Al2(SeO4)3 in R-3 by ML-r2SCAN -> gap slope with pressure 64 meV/GPa
NiFeTe in R3m by ML-r2SCAN -> lead of parallel spins over the best other order -23 meV per magnetic atom
Mg2BeHgAs4Se14 in P63 by ML-r2SCAN+rVV10 and r2SCAN -> hole polaron mass 1.70 m_e
GaKF in Cmc21 by ML-r2SCAN -> states at Fermi level with spin-orbit coupling 0.072 per eV per atom
bismuth germanate (100)/nickel ferrite (011) [spinel (111)] interface by ML-r2SCAN+rVV10 -> shortest distance across 1.86 Å
ZrTa4Al6 in Cmmm by ML-r2SCAN -> states at Fermi level with spin-orbit coupling 0.410 per eV per atom
Ba6Sc3Al22Ga5B2Rh in P4mm by ML-r2SCAN -> bulk over shear modulus 1.45
LaNiSi in Pnma by ML-r2SCAN -> vibrational free energy (600 K) -164 meV/atom